Surrogate-model predictions

{"formula": "cubic MgAu(110) on top of tetragonal CuAu(001)", "xc": "estimated r²SCAN+rVV10", "W_sep [J m-2]": 2.62}